At the ML-r2SCAN level, amorphous Ni77Al23 (remark: a learned potential made the glass; the modulus is about 15% above a fully relaxed glass's) shows a modulus of elasticity in tension of 125 GPa.
According to ML-r2SCAN+rVV10, amorphous B80H20 at 2.134 g/cm³ (remark: a learned potential made the glass) has a modulus of elasticity in tension of 277 GPa.
At the ML-r2SCAN level, amorphous Co0.55Ta0.21Si0.07B0.17 (remark: a learned potential made the glass; the modulus is about 15% above a fully relaxed glass's) shows a modulus of elasticity in tension of 200 GPa.
According to ML-r2SCAN+rVV10, amorphous Sn0.54B0.3Zn0.12In0.04O1.71 (remark: a learned potential made the glass) has a modulus of elasticity in tension of 106 GPa.
According to ML-r2SCAN+rVV10, amorphous Si–C–N (45 at.% Si, 30 at.% C and 25 at.% N, 2.359 g/cm3) (remark: a learned potential made the glass) has a modulus of elasticity in tension of 183 GPa.
According to ML-r2SCAN+rVV10, amorphous Ge20As14Se66 (remark: a learned potential made the glass) has a modulus of elasticity in tension of 14.0 GPa.
According to ML-r2SCAN+rVV10, amorphous indium magnesium oxynitride (Mg/(In+Mg) = 0.04, N/(N+O) = 0.85) (remark: a learned potential made the glass) has a modulus of elasticity in tension of 97 GPa.
At the ML-r2SCAN+rVV10 level, amorphous H38C20Si25O17 at 2.290 g/cm³ (remark: a learned potential made the glass) shows a modulus of elasticity in tension of 110 GPa.